Learned estimates of DFT results for materials that may not exist (not simulated directly).

Calculations on AuF<sub>3</sub>ISe (Pnma, #62) with ML-r2SCAN+rVV10 yield an estimated smallest direct band-gap energy E<sub>g</sub>,dir of 1.1 eV.

Calculations on As<sub>4</sub>Li<sub>7</sub>V (C2/c, #15) with ML-HSE06 yield an estimated smallest direct band-gap energy E<sub>g</sub>,dir of 1.2 eV.

Calculations on ZnH<sub>18</sub>C<sub>22</sub>N<sub>4</sub>O<sub>8</sub> (P2<sub>1</sub>, #4) with ML-r²SCAN yield an estimated smallest direct band-gap energy E<sub>g</sub>,dir of 2.6 eV.

Calculations on Br<sub>2</sub>ClNp (Cmcm, #63) with ML-r2SCAN+rVV10 yield an estimated smallest direct band-gap energy E<sub>g</sub>,dir of 1.5 eV.

Calculations on B<sub>2</sub>N<sub>3</sub>Na<sub>3</sub> (R-3m, #166) with ML-HSE06 yield an estimated smallest direct band-gap energy E<sub>g</sub>,dir of 3.7 eV.

Calculations on HfMnMoO<sub>6</sub> (P-31c, #163) with ML-r²SCAN yield an estimated smallest direct band-gap energy E<sub>g</sub>,dir of 1.2 eV.

Calculations on Nd<sub>3</sub>O<sub>6</sub>Sc (R-3, #148) with ML-HSE06 (remark: 4f levels left out) yield an estimated smallest direct band-gap energy E<sub>g</sub>,dir of 5.7 eV.

With ML-r²SCAN, we obtain for AcSeBr (Pnma) an estimated smallest direct band-gap energy E<sub>g</sub>,dir of 2.6 eV.

With ML-r2SCAN+rVV10, we obtain for C<sub>14</sub>H<sub>12</sub>F<sub>2</sub>P<sub>4</sub>S<sub>2</sub> (P-1, #2) an estimated smallest direct band-gap energy E<sub>g</sub>,dir of 3.1 eV.

Calculations on Ba<sub>4</sub>O<sub>19</sub>Sb<sub>6</sub> (I23, #197) with ML-HSE06 yield an estimated smallest direct band-gap energy E<sub>g</sub>,dir of 2.6 eV.

With ML-r2SCAN+U, we obtain for Fe<sub>3</sub>O<sub>5</sub> (P2<sub>1</sub>/c, #14) an estimated smallest direct band-gap energy E<sub>g</sub>,dir of 0.8 eV.

With ML-HSE06, we obtain for BiLaMg<sub>6</sub>O<sub>9</sub> (P-1, #2) an estimated smallest direct band-gap energy E<sub>g</sub>,dir of 3.7 eV.

With ML-HSE06, we obtain for indium(III) bromide (InBr<sub>3</sub>) (R-3m, #166) an estimated smallest direct band-gap energy E<sub>g</sub>,dir of 3.5 eV.

With ML-HSE06, we obtain for As<sub>2</sub>Rb<sub>3</sub>Sc (Ibam, #72) an estimated smallest direct band-gap energy E<sub>g</sub>,dir of 1.5 eV.

With ML-r²SCAN, we obtain for As<sub>4</sub>CaNaO<sub>12</sub> (C2/m, #12) an estimated smallest direct band-gap energy E<sub>g</sub>,dir of 0.6 eV.

Calculations on Hg2(TeO3)F2 (Pnma) with ML-r2SCAN+U yield an estimated smallest direct band-gap energy E<sub>g</sub>,dir of 2.9 eV.

With ML-r²SCAN, we obtain for LiPrSiO4 (P21/m) (remark: 4f levels left out) an estimated smallest direct band-gap energy E<sub>g</sub>,dir of 5.4 eV.

Calculations on Ca15H18Br2O3 (P-1) with ML-HSE06 yield an estimated smallest direct band-gap energy E<sub>g</sub>,dir of 1.7 eV.

Calculations on Ca6La3Tm2Ga3S18 (C2/c) with ML-HSE06 (remark: 4f levels left out) yield an estimated smallest direct band-gap energy E<sub>g</sub>,dir of 3.1 eV.

With ML-HSE06, we obtain for Cs2CuBi (Cmme) an estimated smallest direct band-gap energy E<sub>g</sub>,dir of 1.6 eV.

Calculations on O<sub>6</sub>SiZn<sub>4</sub> (P3, #143) with ML-r²SCAN yield an estimated smallest direct band-gap energy E<sub>g</sub>,dir of 2.5 eV.

With ML-r2SCAN+rVV10, we obtain for CsFrI<sub>6</sub>RbSc (Fm-3m, #225) an estimated smallest direct band-gap energy E<sub>g</sub>,dir of 2.7 eV.

Calculations on K<sub>3</sub>O<sub>4</sub>Ta (P-1, #2) with ML-r2SCAN+rVV10 yield an estimated smallest direct band-gap energy E<sub>g</sub>,dir of 4.4 eV.

With ML-r²SCAN, we obtain for Cu<sub>2</sub>InO<sub>6</sub>Ru (P-1, #2) an estimated smallest direct band-gap energy E<sub>g</sub>,dir of 0.6 eV.

With ML-HSE06, we obtain for Ca2Be3In2SiO10 (R3m) an estimated smallest direct band-gap energy E<sub>g</sub>,dir of 4.4 eV.

Calculations on N<sub>2</sub>O<sub>3</sub>Si<sub>3</sub> (Pbam, #55) with ML-HSE06 yield an estimated smallest direct band-gap energy E<sub>g</sub>,dir of 6.4 eV.

Calculations on CdK<sub>2</sub>O<sub>4</sub>Zn<sub>2</sub> (C2/m, #12) with ML-HSE06 yield an estimated smallest direct band-gap energy E<sub>g</sub>,dir of 2.8 eV.

With ML-r²SCAN, we obtain for Rb3HSe (Pm-3m) an estimated smallest direct band-gap energy E<sub>g</sub>,dir of 3.1 eV.

With ML-r²SCAN, we obtain for AuO<sub>3</sub>Y (R-3, #148) an estimated smallest direct band-gap energy E<sub>g</sub>,dir of 2.1 eV.

Calculations on bismuth niobate (BiNbO<sub>4</sub>) (Pnc2, #30) with ML-r²SCAN yield an estimated smallest direct band-gap energy E<sub>g</sub>,dir of 3.3 eV.

With ML-HSE06, we obtain for Li3Ba2NbN4 (C2/c) an estimated smallest direct band-gap energy E<sub>g</sub>,dir of 3.5 eV.

With ML-r2SCAN+rVV10, we obtain for GaWTe3 (P3) an estimated smallest direct band-gap energy E<sub>g</sub>,dir of 0.9 eV.